Properties predicted by machine learning for real and hypothetical materials (not calculations).

ML-r2SCAN+rVV10 with HSE06 band edges run on I-42d AgGaSe2(103)/P42/mnm SnO2(101) heterojunction finished: hole barrier from AgGaSe2 into SnO2 = 2.43 eV
ML-r2SCAN+rVV10 with HSE06 band edges run on I-42m Cu2CdSnTe4(103)/I-42m Cu2CdSiTe4(001) heterojunction finished: hole barrier from Cu2CdSnTe4 into Cu2CdSiTe4 = 0.13 eV
ML-r2SCAN+rVV10 with HSE06 band edges run on Fm-3m Mg2Si(111)/P-3m1 La2O3(01-11) heterojunction, fit 2 finished: hole barrier from Mg2Si into La2O3 = 3.57 eV
ML-r2SCAN+rVV10 with HSE06 band edges run on P41212 SiO2(001) on Ia-3 Sc2O3(100) finished: hole barrier from SiO2 into Sc2O3 = -1.06 eV
ML-r2SCAN+rVV10 with HSE06 band edges run on P63mc CuI(10-10)/P21/c TaON(11-1) heterojunction finished: hole barrier from CuI into TaON = 2.10 eV
ML-r2SCAN+rVV10 with HSE06 band edges run on P63/mmc CuScO2(10-10)/R3m MoS2(0001) heterojunction finished: hole barrier from CuScO2 into MoS2 = -0.20 eV
ML-r2SCAN+rVV10 with HSE06 band edges run on I4/mmm BaO2(001)/F-43m BAs(110) heterojunction finished: hole barrier from BaO2 into BAs = -0.52 eV
ML-r2SCAN+rVV10 with HSE06 band edges run on F-43m AlP(110)/R-3 Ba2BiSbO6(10-14) heterojunction finished: hole barrier from AlP into Ba2BiSbO6 = 0.60 eV